Surrogate-model predictions

ML-r2SCAN+rVV10 predicts that the B2 TbMg (110)/rhombohedral Ge4As2Te7 (0001) interface (remark: this method failed a lab check: work of separation) has a work of separation of 1.7 J/m². ML-r2SCAN+rVV10 predicts that the tetragonal TiAl3 (112)/orthorhombic Nb2C (100) interface has a work of separation of 3.3 J/m². ML-r2SCAN+rVV10 gives the rutile IrO2 (110)/δ-NbN (100) interface a work of separation of 3.7 J/m². ML-r2SCAN+rVV10 predicts that Fm-3m Ni(111) on P6/mmm TaB2(10-11) has a work of separation of 4.4 J/m². ML-r2SCAN+rVV10 gives the cubic ZrMo2 (110)/chalcopyrite AgInTe2 (110) interface (remark: this method failed a lab check: work of separation) a work of separation of 2.4 J/m². ML-r2SCAN+rVV10 gives the cubic TaC (100)/α2-Ti3Al (10-10) interface a work of separation of 3.3 J/m². ML-r2SCAN+rVV10 gives the orthorhombic Mo2C (111)/X1-La2SiO5 (10-1) interface (remark: this method failed a lab check: work of separation) a work of separation of 1.4 J/m². ML-r2SCAN+rVV10 gives the anti-ThCr2Si2-type Gd2BiO2 (001)/rock-salt KI (100) interface (remark: this method failed a lab check: work of separation) a work of separation of 0.5 J/m². ML-r2SCAN+rVV10 gives Fm-3m Cu(100) on P21212 Pd7Se4(110) a work of separation of 2.6 J/m². ML-r2SCAN+rVV10 predicts that the monoclinic TiO (001)/cubic ScPt (111) interface has a work of separation of 2.2 J/m². ML-r2SCAN+rVV10 predicts that the fcc Rh (111)/D03 LaMg3 (110) interface has a work of separation of 3.8 J/m². ML-r2SCAN+rVV10 gives Cmcm HfTe5(010) on Fm-3m Ir(110) a work of separation of 1.9 J/m². ML-r2SCAN+rVV10 predicts that the tetragonal Ta2Se (001)/cubic LaSb (100) interface has a work of separation of 0.6 J/m². ML-r2SCAN+rVV10 predicts that the cubic MgAl2O4 (100)/rhombohedral Ba2NF (10-14) interface has a work of separation of 1.8 J/m². ML-r2SCAN+rVV10 predicts that the 1T'-MoTe2 (001)/CsCl-type NdCd (111) interface has a work of separation of 1.4 J/m². ML-r2SCAN+rVV10 gives the rock-salt PaN (111)/cubic Si (111) interface (remark: this method failed a lab check: work of separation) a work of separation of 3.1 J/m². ML-r2SCAN+rVV10 gives Pm-3n Nb3Ge(111) on I4/mmm Ba4As2O(001) (remark: this method failed a lab check: work of separation) a work of separation of 1.4 J/m². ML-r2SCAN+rVV10 predicts that Fd-3m MgCu2(100) on P6/mmm YGa2(0001) has a work of separation of 2.4 J/m². ML-r2SCAN+rVV10 gives the monoclinic Bi2In4S9 (001)/tetragonal Cu2S (100) interface a work of separation of 0.7 J/m². ML-r2SCAN+rVV10 gives the hexagonal Ta2GaC (0001)/cubic K2Pt (110) interface (remark: this method failed a lab check: work of separation) a work of separation of 2 J/m². ML-r2SCAN+rVV10 predicts that P63/mmc Ti2GaC(10-10) on P63/mmc Ti2GaN(10-10) has a work of separation of 4.4 J/m². ML-r2SCAN+rVV10 gives the tetragonal Ti4O5 (100)/hexagonal Dy (10-10) interface a work of separation of 2.8 J/m². ML-r2SCAN+rVV10 gives the delafossite PtCoO2 (11-20)/cubic RbCl (100) interface (remark: this method failed a lab check: work of separation) a work of separation of 0.7 J/m². ML-r2SCAN+rVV10 predicts that the fcc Pt (110)/cubic ScAl3 (100) interface has a work of separation of 5.5 J/m².